Crystal; Symmetry; Functional; κL (avg., isotopically pure, 300 K, r2SCAN-BTE) [W/mK]
O6 Pt1 Pu1 Ra2; Fm-3m; ML-r²SCAN; 5.9